ML estimates for real and hypothetical materials (not calculations).

ML-r2SCAN with HSE06 band edges run on silicon nitride (space group P31c, No. 159), V_N center (remark: further charges may be stable) finished: (1+/0) thermodynamic transition level above the valence band edge = 2.67 eV
ML-HSE run on aluminum antimonide (space group P63mc, No. 186), V_Sb center (remark: further charges may be stable) finished: (1+/0) thermodynamic transition level above the valence band edge = 0.63 eV
ML-r²SCAN run on Zr4N3 (space group C2/m) finished: formation energy = -1.70 eV atom⁻¹
ML-r²SCAN run on amorphous SiO2/HfO2 with an oxide layer of 75% Ac and 25% W (remark: a learned potential made the glass; this method failed a lab check; the HfO2 is largely crystalline) finished: shift in threshold voltage = -0.513 V
ML-r²SCAN run on Ga2AsP (110)–ErSi interface finished: interface energy per unit area = -0.41 J/m^2
ML-r2SCAN+U run on Ba4Ac8VRe3O20 (space group Immm, No. 71) finished: effective mass (holes) = 4.4 m₀
ML-r2SCAN with HSE06 band edges run on AlGaN2 (10-10)–Gd3Si5 interface (remark: this method failed a lab check; 4f levels left out) finished: Schottky barrier height for electrons = 1.56 eV
ML-r2SCAN+rVV10 run on Ba2PdAu3Sb4 (space group P-4m2, No. 115) finished: predicted VBM–CBM gap = 0.00 eV
ML-r2SCAN+D3 run on glassy Si–Te–Se (21 at.% Si, 64 at.% Te and 15 at.% Se) (remark: a learned potential made the glass) finished: predicted electronic band gap ignoring tail states = 1.23 eV
ML-r²SCAN run on Au6AlSi (space group Pmc21, No. 26), (110) slab finished: WF = 4.78 eV
ML-r²SCAN run on Y2MoO5 (space group I4/m, No. 87), (101) slab finished: ionization energy = 4.46 eV
ML-r2SCAN+rVV10 with HSE06 band edges run on Cs4CrS4 (space group P42/nmc, No. 137), V_Cr center (remark: further charges may be stable) finished: (0/1−) thermodynamic transition level above the valence band edge = 1.64 eV
ML-r2SCAN with HSE06 band edges run on Ag4CdSi2S7 (space group Cc, No. 9), Zn_Cd center, in the growth that favours it most (remark: further charges may be stable) finished: formation energy with the Fermi level at midgap = -0.01 eV
ML-r²SCAN run on CaPt5 (space group P6/mmm, No. 191), (21-30) slab finished: WF = 4.34 eV
ML-r2SCAN+rVV10 run on BL VRhTe4 (remark: this method failed a lab check) finished: work of separation = 0.417 J/m^2
ML-r²SCAN run on LaYO3 (space group R-3) finished: optical dielectric constant calculated with r2SCAN = 3.99
ML-r2SCAN+rVV10 run on In3O4 (space group C2/m, No. 12) finished: formation energy = -1.74 eV atom⁻¹
ML-r²SCAN run on Ca solute in Cu at 800 K finished: Gibbs free energy of grain boundary segregation = -1.33 eV
ML-HSE run on YSc3S6 (space group P21/m) finished: high-frequency dielectric constant = 6.94
ML-r2SCAN with HSE06 band edges run on Mg5VO6 (space group P4/mmm, No. 123), O_i center (remark: further charges may be stable) finished: (0/1−) thermodynamic transition level above the valence band edge = 2.30 eV
ML-r²SCAN run on TaMo7S16 (space group Cm, No. 8) finished: orientation-averaged linear expansion coefficient α(300 K) = 8.1 10⁻⁶/K
ML-r2SCAN+rVV10 run on glassy silicon germanium lanthanum oxide (Ge/(Si+Ge+La) = 0.16, La/(Si+Ge+La) = 0.02) (remark: a learned potential made the glass) finished: Young's modulus E = 63 GPa
ML-r²SCAN run on CsRbSrF4 (space group I4mm) finished: effective mass (holes) = 4.9 m₀
ML-r2SCAN+U, with HSE06's ε∞ run on CoSO4 (space group Cmcm) finished: static relative permittivity = 7.1
ML-r²SCAN run on glassy SnAlZnOx (Sn:Al:Zn = 69:19:12) (remark: a learned potential made the glass) finished: static dielectric constant = 13.7
ML-HSE run on KRb5TiTe3S2 (space group Cmcm, No. 63) finished: predicted VBM–CBM gap = 2.22 eV
ML-r²SCAN run on RbGdTe2 (space group R-3m, No. 166) finished: high-frequency dielectric constant = 5.88
ML-r²SCAN run on MgSb2Se4 (space group Pnma), (001) surface finished: ionization energy = 5.63 eV
ML-r2SCAN+rVV10 with HSE06 band edges run on I41/amd Sn(100) on P21/c Ba2TiO4(010) (remark: this method failed a lab check) finished: Schottky barrier height for electrons = 2.70 eV
ML-r2SCAN+U and HSE06 run on CoTaO3(SeO3)·H2O (space group P-1, No. 2) finished: static relative permittivity = 9.6
ML-r2SCAN+rVV10 run on BL MgMoTeO6 (remark: this method failed a lab check) finished: work of separation = 0.513 J/m^2
an ML model of the study of adsorption in HSE06+D4 (starting from r2SCAN's structures) run on Pt6Cu7 (space group I4/mmm, No. 139), (116) slab finished: CO adsorption energy (HSE06+D4) = -2.24 eV